formula; space group; case; theory; migration energy barrier [eV]
Cu5GdSrSO4; No. 14; oxygen vacancy migration, ion charge: -2, path: the easiest; ML-r²SCAN on a learned potential's paths; 0.69
Nb2SrBa3O9; No. 164; niobium vacancy migration, ion charge: 2, path: the easiest; ML-HSE06 on a learned potential's paths; 2.26